The ML-estimated Debye characteristic temperature of Ga5Ni is of order 334 K.
Cr2RuC shows an ML-estimated Debye temperature θ_D of around 570 K.
The ML-estimated Debye temperature associated with DySiAu is 329 K.
Similarly, the ML-estimated Debye temperature θ_D of NiSe0.3S1.7 is 380 kelvins.
Keep in mind that the ML-estimated Debye temperature of DyIr2NSi is 323 K.
Typical ML-estimated Debye temperature of YbGe2Si2: 386 K
The ML-estimated Debye temperature of Hf0.11Nb0.89 is close to 233 K.
In what follows, the ML-estimated Debye temperature Θ_D of GeS2P is taken as 218 K.